Predictions of a model fitted to DFT for real and hypothetical materials (not first-principles results)

* NbLa/a-HfSiO4: ML-DFT-r2SCAN (remark: a learned potential made the glass) unrelaxed Wad 2.29 J/m2
* InAs1−xSbx (x = 0.0625)/Al0.625Ga0.375As0.75Sb0.25 heterojunction on a (001) GaSb substrate: ML-HSE06 with spin–orbit coupling (remark: this method failed a lab check) valence band offset Ev(first layer) − Ev(second layer) -0.09 eV
* BaCl8Rb6 (110) surface in No. 225, from the bulk band edges: ML-DFT-HSE06 ionization potential 7.09 eV
* bilayer CrI3: ML-r2SCAN+rVV10 (remark: this method failed a lab check) ideal work of separation 0.212 J/m2
* sulfur in tantalum at 750 K: ML-DFT-r2SCAN grain-boundary segregation free energy ΔG_seg -2.31 eV
* ZnxCd1−xSe (x = 0.375)/InxAl1−xAs (x = 0.1875) heterojunction on a (001) InP substrate: ML-HSE06 with spin–orbit coupling (remark: this method failed a lab check) valence band offset Ev(first layer) − Ev(second layer) -0.54 eV
* O9Sr7 in No. 147: ML-DFT-r2SCAN predicted Eg 3.29 eV
* SnCl2 in Pnma, interstitial Si: an ML model of the study of a defect (r2SCAN+rVV10, against HSE06's band edges) (remark: further charges may be stable) defect formation energy at mid-gap under the most favorable growth conditions 2.35 eV
* Br29Fe6K3MnTl6 in No. 11: ML-r2SCAN+U elastic shear modulus 5.9 GPa
* Ni5GeTe2 in I4/mmm, (107) surface: ML-r2SCAN+rVV10 E_surf 0.77 J/m2
* amorphous Ge oxynitride with 17% N: an ML model of a learned potential ρ_mass 3.54 g/cm^3
* CsHPS3 (22-1) surface in No. 8, from the bulk band edges: ML-DFT-r2SCAN ionization potential 5.35 eV
* Ge32As15Se24S29 glass (at.%): ML-r2SCAN+rVV10 (remark: a learned potential made the glass) formation energy -0.15 eV/atom
* Mn in Pm-3n, dilute S solute: ML-DFT-r2SCAN enthalpy of solution from the pure element -0.45 eV
* R-3 NiTiO3(0001) with a R3m Sb2TeSe2(0001) overlayer: ML-r2SCAN+rVV10 with HSE06 band edges valence band offset Ev(film) − Ev(substrate) 1.20 eV
* Ga12Ge24Se30S34 glass (at.%): ML-r2SCAN+rVV10 (remark: a learned potential made the glass) tensile modulus 23.7 GPa
* La2MgAg3Sn4 in P-4m2: ML-DFT-r2SCAN plasma frequency ωp 3.39 eV
* ordered Ba0.25Sr0.75O in No. 221, fluorine dopant on an oxygen site: an ML model of the study of a defect (r2SCAN, against HSE06's band edges) (remark: further charges may be stable) defect formation energy at mid-gap under the most favorable growth conditions -1.14 eV
* sulfur in copper at 750 K: ML-DFT-r2SCAN grain-boundary segregation free energy ΔG_seg -0.95 eV
* ordered Cs0.5Na0.5MgSb0.5As0.5 in No. 2, migration of the sodium interstitial, ion charge: 3, path: the easiest: ML-r2SCAN on a learned potential's paths migration barrier 0.30 eV
* TiGeO4 in Cmmm, Cr on Ti's site: an ML model of the study of a defect (r2SCAN, against HSE06's band edges) (remark: further charges may be stable) defect formation energy at mid-gap under the most favorable growth conditions 0.23 eV
* Y in Co at 700 K: ML-DFT-r2SCAN grain-boundary segregation free energy ΔG_seg -1.50 eV
* P212121 As2O5(100)/Pmc21 AlGaN2(100) [wurtzite (11-20)] junction: ML-r2SCAN+rVV10 (remark: this method failed a lab check) work of separation W_sep 1.99 J/m2
* La2O7TeTi in No. 42, neutral tellurium vacancy, at the Te-rich extreme: ML-r2SCAN+U energy of formation 4.85 eV
* amorphous SiO2/HfO2 stack with a layer of thallium oxide at a cation areal density of 3.6×10¹⁴ cm⁻²: ML-DFT-r2SCAN (remark: a learned potential made the glass; this method failed a lab check; the HfO2 is largely crystalline) ΔVT -1.157 V
* Te4Zr5 in No. 87: ML-DFT-PBEsol electrical resistivity at 300 K 74 micro-ohm cm
* GaV/a-ZrO2: ML-DFT-r2SCAN (remark: a learned potential made the glass) unrelaxed Wad 1.13 J/m2
* BaCoNiS3 in No. 63: ML-DFT-r2SCAN plasma frequency ωp 1.41 eV
* P63mc BeO(10-10)/Fm-3m CrN(100) junction: ML-r2SCAN+rVV10 (remark: this method failed a lab check) work of separation W_sep 1.30 J/m2
* B2Fe2Ru (0001) surface in No. 147: ML-DFT-r2SCAN work function 4.43 eV
* Tc3Ni on amorphous ZrO2: ML-DFT-r2SCAN (remark: a learned potential made the glass; this method failed a lab check) effective gate work function φm,eff 4.30 eV
* P2/c ScTaO4(110) with a R-3m KYS2(10-14) overlayer, lattice match 2: ML-r2SCAN+rVV10 with HSE06 band edges valence band offset Ev(film) − Ev(substrate) 2.37 eV